Predictions of a model fitted to DFT for materials that may not exist:

## monolayer WSSe (S side down) on Ti2CCl2
ML-r²SCAN+rVV10 with HSE06 band edges results
remark: this method failed a lab check
electron barrier: 0.72 eV

## ScTe3 (scandium telluride) (space group P-421m)
ML-r²SCAN, without spin-orbit coupling, averaged at 300 K, over all directions results
mean hole mass: 0.66 mₑ